In place of calculations or measurements, all entries below give a machine-learned model's estimate of what the named method would yield. Some random noise has been added.

The work of separation obtained with surrogate r2SCAN+rVV10 for an overlayer of Pd(001) on baddeleyite-type HfO2(111) with Si at a coverage of 0.42 ML at the buried interface (remark: this method failed a lab check: a work of adhesion's change between two substrates) is 0.87 J/m2.
For HfO2(101) (tetragonal zirconia structure) coated with Pd(111), with S at an areal density of 13.4 nm^-2 at the boundary (remark: this method failed a lab check: a work of adhesion's change between two substrates), the surrogate r2SCAN+rVV10 relaxed work of separation (cost per unit area of detaching the film, with the impurity on the more favourable face) is 0.6 J/m2.
The predicted relaxed separation work for Na(110) deposited over 1.1e15 atoms/cm² of H on LaAlO3(10-10) (rhombohedral perovskite structure) (remark: not checked against measurements), using surrogate r2SCAN, is about 0.8 J/m2.
Evaluating the interfacial work of separation for NiAl(110) deposited over 9.8 B atoms per square nanometre on molybdenum disilicide-type MoSi2(001) (remark: not checked against measurements) with surrogate r2SCAN gives 2.0 J/m2.
This section concerns MoO2(-101) (tugarinovite structure) coated with Ru(0001), with 8.6 atoms/nm² of Mg at the boundary (remark: not checked against measurements), whose relaxed film-substrate work of separation in surrogate r2SCAN is about 1.9 J/m2.
Note that the surrogate r2SCAN+rVV10 relaxed separation work (lower of the values for leaving the impurity on the film or on the substrate) for the Au(111)/BaO-ended cubic perovskite-type BaZrO3(001) interface with B at a dose of 6.3e14 cm^-2 (remark: this method failed a lab check: a work of adhesion's change between two substrates) is about 2.3 J/m2.
The surrogate r2SCAN value of the film-substrate work of separation (including relaxation, with the impurity remaining on the surface where it is more stable) for a film of Sb(0001) on CuAl2-type Ta2Si(101) with 2.0e14 C atoms per square centimetre at the interface (remark: not checked against measurements) is 1.24 J/m2.
The relaxed interfacial work of separation that surrogate r2SCAN+rVV10 assigns to the Cu(001)/litharge-type SnO(001) interface with 10.4 atoms of Ti per square nanometre (remark: this method failed a lab check: a work of adhesion's change between two substrates) is 1.99 J/m2.
The relaxed separation work (lower of the values for leaving the impurity on the film or on the substrate) obtained with surrogate r2SCAN for an interface holding 0.25 ML of S between Os(0001) and delafossite-type PtCoO2(01-12) (remark: not checked against measurements) is 0.4 J/m².
The surrogate r2SCAN number for the work of separation after relaxation of the Ag(001)/RuB2(110) (ruthenium diboride structure) interface with Cl at 1/2 monolayer coverage (remark: not checked against measurements) is about 0.14 J/m².
Surrogate r2SCAN predicts the relaxed work of separation (cost per unit area of detaching the film, with the impurity on the more favourable face) for the Mo(110)/Co-ended FeSi-type CoSi(111) boundary decorated with an amount of B equivalent to 2/3 ML (remark: not checked against measurements) to be 3.8 J/m2.
For the work of separation for the Au(001)/O-ended PtCoO2(0001) (delafossite structure) junction incorporating 0.60 ML of Cl (remark: not checked against measurements), the surrogate r2SCAN value is 0.0 J/m2.
Evaluating the film-substrate work of separation (including relaxation, with the impurity remaining on the surface where it is more stable) for Nb(110) on corundum-type Al2O3(11-20) with O at an areal density of 8.4 nm^-2 between them (remark: not checked against measurements) with surrogate r2SCAN gives 1.93 J/m².
